* Ga3AgLa (I4mm), Ag_i diffusion, path: the easiest: ML-r2SCAN on a learned potential's paths migration barrier 0.17 eV
* InCa3O4 (Fm-3m), O vacancy diffusion, ion charge: -2, path: the easiest: ML-r2SCAN on a learned potential's paths migration barrier 1.62 eV
* Ti2La2O7 (Fd-3m), La vacancy diffusion, ion charge: 3, path: the easiest: ML-HSE06 on a learned potential's paths migration barrier 2.30 eV
* Ag2O2Te (P-43m), Ag vacancy diffusion, ion charge: 3, path: the easiest: ML-r2SCAN on a learned potential's paths migration barrier 0.05 eV
* Ga4Zr3C6 (R-3m), Ga_i diffusion, path: the easiest: ML-r2SCAN on a learned potential's paths migration barrier 0.99 eV
* TaLiO3 (R3c), Li vacancy diffusion, ion charge: 1, path: the easiest: ML-r2SCAN on a learned potential's paths migration barrier 1.40 eV
* InP (F-43m), In_i diffusion, ion charge: 3, path: the easiest: ML-r2SCAN+rVV10 on a learned potential's paths migration barrier 0.86 eV
* Ca2Ba2SeSO2 (Pnma), Ba vacancy diffusion, ion charge: 3, path: the easiest: ML-r2SCAN on a learned potential's paths migration barrier 1.10 eV
* Na3Zr5C4 (P4/mbm), Na_i diffusion, path: the easiest: ML-r2SCAN on a learned potential's paths migration barrier 0.28 eV
* bixbyite Nd2O3, Nd vacancy diffusion, ion charge: 3, path: the easiest: ML-HSE06 on a learned potential's paths migration barrier 2.36 eV
* Bi2AuPdBa2 (P-6m2), Ba_i diffusion, path: the easiest: ML-r2SCAN+rVV10 on a learned potential's paths migration barrier 0.67 eV
* PdNiSrO4 (Imma), Pd vacancy diffusion, ion charge: 2, path: the easiest: ML-r2SCAN+U on a learned potential's paths migration barrier 1.37 eV
* PtSrGe (I41md), Pt vacancy diffusion, path: the easiest: ML-r2SCAN on a learned potential's paths migration barrier 1.49 eV
* Ca2AlNbO6 (Fm-3m), O migration by the vacancy mechanism, charge: -2, path: the easiest: ML-HSE06 on a learned potential's paths migration barrier 0.70 eV
* Ni7O (P-43m), Ni migration by the vacancy mechanism, path: the easiest: ML-r2SCAN on a learned potential's paths migration barrier 0.80 eV
* Sm8Sr3Ba3O18 (R3), Sm vacancy diffusion, ion charge: 3, path: the easiest: ML-HSE06 on a learned potential's paths migration barrier 2.43 eV
* GeSiAs2 (P63mc), As migration by the interstitial mechanism, path: the easiest: ML-HSE06 on a learned potential's paths migration barrier 0.37 eV
* Zr3In4C6 (R-3m), In migration by the interstitial mechanism, path: the easiest: ML-r2SCAN on a learned potential's paths migration barrier 0.73 eV
* V3TiO8 (C2221), vanadium vacancy diffusion, ion charge: 2, path: the easiest: ML-HSE06 on a learned potential's paths migration barrier 1.51 eV
* langasite-type Ga2Ca3Ge4O14, Ca vacancy diffusion, ion charge: 2, path: the easiest: ML-r2SCAN on a learned potential's paths migration barrier 1.57 eV
* Ru12Er2Sr3O36 (Pm), Sr_i diffusion, ion charge: 3, path: the easiest: ML-HSE06 on a learned potential's paths migration barrier 1.40 eV
* SnCa2S4 (I-42m), Sn_i diffusion, ion charge: 3, path: the easiest: ML-r2SCAN+rVV10 on a learned potential's paths migration barrier 0.50 eV
* Fe2O3·5H2O (C2), O vacancy diffusion, ion charge: 2, path: the easiest: ML-HSE06 on a learned potential's paths migration barrier 0.91 eV
* C4H11N2O6P (P21), P vacancy diffusion, ion charge: 2, path: the easiest: ML-HSE06 on a learned potential's paths migration barrier 1.82 eV
* ScTbGe (I4/mmm), Ge vacancy diffusion, path: the easiest: ML-r2SCAN on a learned potential's paths migration barrier 2.06 eV
* ScMgLiTeO6 (P1), Mg vacancy diffusion, ion charge: 3, path: the easiest: ML-r2SCAN on a learned potential's paths migration barrier 2.00 eV
* Pd2LaSi2 (I4/mmm), La vacancy diffusion, path: the easiest: ML-r2SCAN on a learned potential's paths migration barrier 3.57 eV
* Fe2Al4USi5O20 (Cccm), O vacancy diffusion, ion charge: -2, path: the easiest: ML-r2SCAN+U on a learned potential's paths migration barrier 1.09 eV
* ZrZnP2 (C2), Zn_i diffusion, ion charge: 2, path: the easiest: ML-HSE06 on a learned potential's paths migration barrier 0.52 eV
* VLa6O12 (R-3), O vacancy diffusion, path: the easiest: ML-r2SCAN on a learned potential's paths migration barrier 0.89 eV
* U2Sc2CaBaO11 (P-1), Sc_i diffusion, ion charge: 2, path: the easiest: ML-r2SCAN on a learned potential's paths migration barrier 1.32 eV
* TaO5As (P21/c), Ta vacancy diffusion, ion charge: 1, path: the easiest: ML-HSE06 on a learned potential's paths migration barrier 2.69 eV